Formula & Symmetry & System & Theory & Remark & Result \\
\hline
In$_{0.125}$Al$_{0.0625}$Ga$_{0.8125}$Sb/InGaSb (50% In) interface, pseudomorphic on In$_{0.125}$Al$_{0.875}$Sb(001) & - & - & ML-HSE06 with spin–orbit coupling & this method failed a lab check & conduction band offset ΔE$_{c}$ (positive if lower in the first layer) -0.05 eV \\
rhombohedral Rh$_{3}$Bi$_{2}$Se$_{2}$ & #166 & (0001) slab & ML-r2SCAN meta-GGA & - & surface energy γ 0.36 J/m^2 \\
CuAsTeSe & P21/m & - & ML-HSE06 hybrid DFT & - & predicted VBM–CBM gap 0.36 eV \\
film of Ga (010) on Li-terminated LiAlO$_{2}$ (101) (γ-LiAlO2 type) & - & - & ML-r²SCAN+rVV10 with HSE06 band edges & - & electron Schottky barrier 2.69 eV \\